A fitted model's guesses for possibly hypothetical materials (not calculations)

We ran ML-r2SCAN meta-GGA on Ti4IrAg (#123) and found that its minimum plasma frequency is 2.23 eV.